At the ML-r2SCAN meta-GGA level, the (0001) Pd3Sn17Sr10Y6 surface (R-3m) shows a work function of 2.76 eV.
According to ML-r2SCAN meta-GGA, AgMg3(CO3)4 (C2) (remark: without LO-TO splitting) has a top optical phonon of 1527 cm⁻¹.
According to ML-r2SCAN meta-GGA, a neutral vacancy on the iron sublattice in Fe5Mn2Sc (I4/mmm) (Fe-rich limit) has a defect formation energy of 1.54 eV.
At the ML-HSE06+SOC level, Zn0.3125Mg0.6875S0.875Se0.125/Zn0.6875Mg0.3125S0.8125Te0.1875, strained to MgS (001) (remark: this method failed a lab check) shows a hole barrier from the first layer into the second of -0.99 eV.
At the ML-r2SCAN+rVV10 level, POF3 (Pnma) shows a mean electron mass of 0.67 electron masses.
At the ML-r2SCAN+rVV10 level, Ba4Se5S (C2/m) shows a bulk modulus of 35.5 GPa.
At the ML-r2SCAN+rVV10 with HSE06 band edges level, hexagonal Ta4AlC3(0001)/trigonal samarium oxysulfide (01-11), fit 2 (remark: this method failed a lab check; 4f levels left out) shows an electron barrier of 0.72 eV.
According to ML-HSE06 hybrid DFT, LaNaTe2 (Fd-3m) has a predicted band gap of 1.96 eV.
According to ML-r2SCAN+rVV10, Ag2Se5Sr2U (C2/m) has a hole mass of 1.41 m_e.
According to an ML model of a dielectric-dependent hybrid+SOC, NaNb0.25Sb0.75O3/LaAl0.75In0.25O3 on GdScO3(001) (remark: this method failed a lab check) has an electron barrier from the first layer into the second of 2.89 eV.
According to ML-r2SCAN+rVV10, melt-quenched amorphous silicon calcium aluminum oxide (Si0.43Ca0.37Al0.2O1.53) (remark: a learned potential made the glass) has a Young's modulus of 77 GPa.
At the ML-r2SCAN meta-GGA level, Ra5Sb4 (Cmce) shows a predicted band gap of 0.64 eV.
At the ML-r2SCAN meta-GGA level, Zr2Ru3PtSi4 (P-4m2) shows a predicted band gap of 0.00 eV.
At the ML-r2SCAN meta-GGA level, AcBiCa2O6 (R3) shows a mean electron mass of 0.69 electron masses.
According to ML-r2SCAN+rVV10, 1L-α-In2Se3 (octahedral indium down)/indium(101) has a unrelaxed work of separation of 0.54 J/m².
At the ML-r2SCAN meta-GGA level, the interface between CaPt and amorphous zirconia, with 7 interfacial O atoms per nm² (remark: a learned potential made the glass; this method failed a lab check) shows an effective work function of 4.08 eV.
At the ML-r2SCAN meta-GGA level, GdAlPb2O6 (P63/mmc) shows an electronic permittivity by r2SCAN of 5.33.
According to ML-r2SCAN with HSE06's shift, melt-quenched amorphous AlSiON (33.1 at.% Al, 10.5 at.% Si, 28.2 at.% O and 28.2 at.% N) (remark: a learned potential made the glass; this method failed a lab check) has a predicted Tauc gap of 4.62 eV.
According to ML-r2SCAN+rVV10, melt-quenched amorphous Sb-Sn-Ge (33 at.% Sn and 17 at.% Ge, balance Sb) (remark: a learned potential made the glass) has a formation energy of 0.13 eV/atom.
According to ML-r2SCAN meta-GGA, Ga3GeSr2Tc4 (P-4m2) has a plasma frequency of 3.19 eV.
At the ML-r2SCAN+rVV10 with HSE06 band edges level, a film of hexagonal calcium monophosphide (10-10) on titanium dioxide (110) (P42/mnm) shows a valence offset (film less substrate) of 2.85 eV.
According to ML-r2SCAN meta-GGA, CaIn2O6Sn (R3) (300 K) has an isotopically pure lattice thermal conductivity of 10.0 W/(m K).
At the ML-r2SCAN meta-GGA level, a neutral vacancy on the oxygen sublattice in phenakite (Be2O4Si) (O-rich limit) shows a defect formation energy of 6.84 eV.
At the ML-r2SCANh level, Be3O8V2 (Cmce) shows a static permittivity of 8.5.